Approximate values: calculated results with some random noise added.

As for interstitial Cl at the Si0.5Ge0.5/Si(001) interface (sheet concentration of 1.69×10¹⁴ atoms/cm²) (remark: the alloy is an ordered stand-in), the energy change on moving from the main interface site to an interstitial site in the interface with approximate HSE06 hybrid DFT comes out at about 0.02 eV.
Turning to Sc in place of Ga or In at the interface of In0.25Ga0.75As on GaAs(001) (1.56×10¹⁴ per cm²), the approximate HSE06 hybrid DFT relative energy (Ga site in bulk-like GaAs vs. main interface site) amounts to about 0.2 eV.
For Zn in place of Ge or Si at the interface of Si on Si0.75Ge0.25(001) (1.66×10¹⁴ per cm²) (remark: the alloy is an ordered stand-in), the approximate r2SCAN meta-GGA solute energy relative to the main interface site (substituted for Si, second atomic layer on the Si0.75Ge0.25 side) is 0.09 eV.
Evaluating the impurity energy on the Ge sublattice in the first atomic plane of Si0.75Ge0.25, referenced to the principal interfacial site for N replacing Ge or Si at the interface between Si0.75Ge0.25 and the Si(110) substrate (sheet concentration of 1.19×10¹⁴ atoms/cm²) (remark: another sort of site lies lower; the alloy is an ordered stand-in) with approximate r2SCAN meta-GGA gives about 0.02 eV.
Going by approximate r2SCAN meta-GGA, the E(Ga site, GaAs atomic layer 3) − E(main interface site) for Sn_Ga or Sn_In at the In0.25Ga0.75As/GaAs(001) interface (sheet concentration of 1.56×10¹⁴ atoms/cm²) should be -0.01 eV.
Applied to Mg_Ga or Mg_In at the In0.25Ga0.75N/GaN(0001) interface (sheet concentration of 2.85×10¹⁴ atoms/cm²), approximate r2SCAN meta-GGA gives the relative energy (In site in bulk-like In0.25Ga0.75N vs. main interface site) as about -0.02 eV.
With exchange and correlation described by approximate r2SCAN meta-GGA, the impurity energy on the N sublattice in the first atomic plane of AlN, referenced to the principal interfacial site for Se substituting for N at the AlN/GaN(0001) heterointerface (sheet concentration of 2.85×10¹⁴ atoms/cm²) is 0.48 eV.
Entry for Bi in place of As or P at the interface of In0.5Ga0.5As on InP(001) (1.43×10¹⁴ per cm²): approximate r2SCAN meta-GGA impurity energy on the As sublattice in the first atomic plane of In0.5Ga0.5As, referenced to the principal interfacial site = 0.0 eV.
For tellurium occupying the germanium site at the interface of GaAs grown on (110)-oriented germanium (sheet concentration of 1.46×10¹⁴ atoms/cm²), the relative energy when replacing Ge in the 4th Ge atomic layer (main interface site taken as zero) expected from approximate r2SCAN meta-GGA is 0.2 eV.
In this work, the E(In site, InP atomic layer 3) − E(main interface site) for B_Ga or B_In at the In0.5Ga0.5As/InP(001) interface (sheet concentration of 1.43×10¹⁴ atoms/cm²) at the approximate r2SCAN meta-GGA level is about 0.05 eV.
